Rough figures, taken from calculations and perturbed at random

[approximate HSE] quartz (SiO₂) (#154), complex of Hf substituting for Si and a vacant O site (HfSi–VO): binding energy (positive if they attract) (Hf_Si(0) + v_O(-1) → Hf_Si–v_O(-1)) = 0.93 eV
[approximate HSE] α-Al2O3 (R-3c), Ge on Al's site next to Ti on Al's site: transition level above valence band (-1/-2) = 7.24 eV